Compound; Symmetry; System; Theory; Remark; Result
amorphous cobalt-tungsten-boron (51 at.% Co, 14 at.% W and 35 at.% B); -; -; ML-r²SCAN; a learned potential made the glass; volumetric mass density 10.39 g cm⁻³
melt-quenched amorphous arsenic-phosphorus (11 at.% As and 89 at.% P); -; -; ML-r2SCAN+rVV10; a learned potential made the glass; elastic modulus 28.8 GPa
CaGe on O-terminated diamond(110); -; -; ML-r²SCAN; -; interface energy per unit area -2.13 J m⁻²
P63/mmc Hf(10-10) on Fm-3m NaBr(100); -; -; ML-r2SCAN+rVV10 with HSE06 band edges; this method failed a lab check; n-type barrier height 0.93 eV
melt-quenched amorphous Bi27.3Si10.6O62.1; -; -; ML-r2SCAN+rVV10; a learned potential made the glass; volumetric mass density 7.21 g cm⁻³
Co(0001) coating on BaO-terminated BaTiO3(001); -; -; ML-r2SCAN+rVV10 with HSE06 band edges; -; n-type barrier height 1.38 eV
SrLa2Sc2O7; P42/mnm; La on Sc's site; ML-r2SCAN with HSE06 band edges; further charges may be stable; (0/+) CTL above the VBM 0.73 eV
La3GeTe2; P-6m2; -; ML-r2SCAN+rVV10; -; bulk modulus B 59 GPa